Output of a DFT surrogate (not first-principles results).

[ML-r²SCAN] barium molybdenum technetium oxide Ba4Mo2TcO12 (C2/c), T = 300 K: isotopically pure lattice thermal conductivity = 2.06 W/mK
[ML-r2SCAN with hybrid band edges] a-Zr0.8Mg0.2O1.8 on top of GaN (remark: a learned potential made the glass; this method failed a lab check): electron tunneling barrier = 1.46 eV
[ML-r2SCAN+rVV10] monoclinic Cu2SiS3(010)/monoclinic BiSe2(100) (remark: this method failed a lab check): separation work = 0.66 J m⁻²
[ML-r²SCAN] barium indium ruthenium oxide Ba2InRuO6 (Fm-3m): effective mass of electrons = 2.37 mₑ